Output of a DFT surrogate for real and hypothetical materials (not simulated directly)

| crystal | symmetry | method | average electron effective mass [mₑ] |
|---|---|---|---|
| Tl2LaBiTe4 | #10 | ML-r²SCAN+rVV10 | 0.210 |